Approximate values: calculated results with some random noise added.

Within the approximate r2SCAN+rVV10 with HSE06 band edges approximation, the conduction band offset of the film with respect to the substrate for Fm-3m CrN(100) on P63mc InN(11-20) takes the value about 0.88 eV.
According to approximate DFT-r2SCAN, the GB segregation energy at the energetically preferred site for Zr solute in Pd at 850 K equals -0.33 eV.
Using approximate DFT-HSE06, we find that the bulk-to-interface segregation energy ΔE_seg (In0.5Al0.5As bulk reference) for N in place of As at the interface of In0.5Al0.5As on In0.5Ga0.5As(001) (1.44×10¹⁴ per cm²) is about -0.03 eV.
Going by approximate DFT-r2SCAN, the lowest energy found relative to the nearest-neighbour configuration for defects 4.57 Å apart in charge state +2 for a substitutional Ga impurity at the Zn site paired with a substitutional F impurity at the O site (Ga_Zn–F_O) in B4 zinc(II) oxide should be about -0.53 eV.
The approximate DFT-HSE06 result for the Em (3D) of V_O-mediated Cl_O diffusion in garnet Y3Al5O12 (charge state +1) (remark: At the highest saddle the closed shell isn't the lowest electronic state) is about 4.04 eV.
